Crystal  Space group  Functional  Predicted bandgap energy [eV]
monoclinic Zn3CdHgSe4S  Cm  ML-r2SCAN+rVV10  1.09